Estimates for ideal, clean interfaces

When the Ru5Si3(110) [Pbam]/GeTe(111) [Fm-3m] interface is calculated with ML-estimated r2SCAN+rVV10 (remark: this method failed a lab check: work of separation), the separation work is 2.23 J m-2. When the RuAl(100) [Pm-3m]/WN(0001) [P-6m2] interface is calculated with ML-estimated r2SCAN+rVV10, the separation work is 6.78 J m-2.